{"compound": "Fe4W3NO16", "space_group": "P-1", "system": "(112) surface, from the bulk band edges", "method": "ML-HSE06 hybrid DFT", "ionization potential [eV]": 7.42}
{"compound": "CaCuO2(O2)", "space_group": "P-1", "system": "(001) surface, from the bulk band edges", "method": "ML-r2SCAN meta-GGA", "ionization potential [eV]": 5.84}
{"compound": "monoclinic Ba3WO6", "space_group": "No. 12", "system": "(100) surface plane, from the bulk band edges", "method": "ML-HSE06 hybrid DFT", "ionization potential [eV]": 5.41}
{"compound": "orthorhombic Mg2MnSi2Se5S2", "space_group": "No. 30", "system": "(001) surface plane, from the bulk band edges", "method": "ML-HSE06 hybrid DFT", "ionization potential [eV]": 6.88}
{"compound": "SbRh3F12", "space_group": "R-3c", "system": "(01-12) surface, from the bulk band edges", "method": "ML-HSE06 hybrid DFT", "ionization potential [eV]": 8.12}
{"compound": "AlCrAsO6", "space_group": "P42nm", "system": "(110) surface, from the bulk band edges", "method": "ML-HSE06 hybrid DFT", "ionization potential [eV]": 8.22}
{"compound": "triclinic Li6Sb2O7", "space_group": "No. 1", "system": "(111) surface plane, from the bulk band edges", "method": "ML-HSE06 hybrid DFT", "ionization potential [eV]": 5.60}
{"compound": "AgBiCr2O8", "space_group": "P-3m1", "system": "(01-12) surface, from the bulk band edges", "method": "ML-HSE06 hybrid DFT", "ionization potential [eV]": 7.96}
{"compound": "orthorhombic CaRb4S3", "space_group": "No. 63", "system": "(150) surface plane, from the bulk band edges", "method": "ML-HSE06 hybrid DFT", "ionization potential [eV]": 3.70}
{"compound": "tetragonal NaCd4As3", "space_group": "No. 123", "system": "(113) surface plane, from the bulk band edges", "method": "ML-HSE06 hybrid DFT", "ionization potential [eV]": 4.28}
{"compound": "trigonal RbKPtC2", "space_group": "No. 156", "system": "(10-12) surface plane, from the bulk band edges", "method": "ML-HSE06 hybrid DFT", "ionization potential [eV]": 3.19}
{"compound": "rhombohedral La2MgHfO6", "space_group": "No. 148", "system": "(11-20) surface plane, from the bulk band edges", "method": "ML-r2SCAN meta-GGA", "ionization potential [eV]": 6.38}
{"compound": "tetragonal Be4Sb2Te3", "space_group": "No. 115", "system": "(112) surface plane, from the bulk band edges", "method": "ML-r2SCAN meta-GGA", "ionization potential [eV]": 4.98}
{"compound": "orthorhombic Ba5Ta2O9(O2)", "space_group": "No. 63", "system": "(100) surface plane, from the bulk band edges", "method": "ML-r2SCAN meta-GGA", "ionization potential [eV]": 3.71}
{"compound": "orthorhombic Ni3(BS3)2", "space_group": "No. 58", "system": "(011) surface plane, from the bulk band edges", "method": "ML-HSE06 hybrid DFT", "ionization potential [eV]": 6.48}
{"compound": "Ba2OsF8", "space_group": "C2/m", "system": "(001) surface, from the bulk band edges", "method": "ML-r2SCAN meta-GGA", "ionization potential [eV]": 5.89}
{"compound": "RbSrBr3", "space_group": "P1", "system": "(10-1) surface, from the bulk band edges", "method": "ML-HSE06 hybrid DFT", "ionization potential [eV]": 7.21}
{"compound": "tetragonal KGaS2", "space_group": "No. 140", "system": "(110) surface plane, from the bulk band edges", "method": "ML-r2SCAN+rVV10", "ionization potential [eV]": 3.71}
{"compound": "tetragonal Rh2MoO6", "space_group": "No. 136", "system": "(110) surface plane, from the bulk band edges", "method": "ML-HSE06 hybrid DFT", "ionization potential [eV]": 6.85}
{"compound": "orthorhombic Na4BaCl6", "space_group": "No. 63", "system": "(001) surface plane, from the bulk band edges", "method": "ML-r2SCAN+rVV10", "ionization potential [eV]": 7.02}
{"compound": "InTaO4", "space_group": "P-1", "system": "(01-1) surface, from the bulk band edges", "method": "ML-r2SCAN meta-GGA", "ionization potential [eV]": 7.61}
{"compound": "orthorhombic Rb2BeF4", "space_group": "No. 62", "system": "(001) surface plane, from the bulk band edges", "method": "ML-r2SCAN meta-GGA", "ionization potential [eV]": 7.17}
{"compound": "triclinic CaY7Mn7ThO24", "space_group": "No. 1", "system": "(011) surface plane, from the bulk band edges", "method": "ML-r2SCAN+U", "ionization potential [eV]": 3.92}
{"compound": "In3SiBi9O20", "space_group": "I23", "system": "(110) surface, from the bulk band edges", "method": "ML-HSE06 hybrid DFT", "ionization potential [eV]": 6.26}